Estimates, from a fitted model

ML-estimated band gap [eV]
BaSr2Sm4Mo5O20 | 1.35
CsCuSe4 | 1.27
PbMo₀.₈₁W₀.₁₉O₄ | 3.45
Sn0.48Te0.35Pb0.65Se0.52 | 0.24
orthorhombic AgTa₀.₇Nb₀.₃O₃ [#57] | 2.95
monoclinic K₀.₄Rb₁.₆Zn₃Se₄ [#13] | 2.84
Rb₅ZrH₉ | 4.14
Li₃CuSnSe₄ | 1.48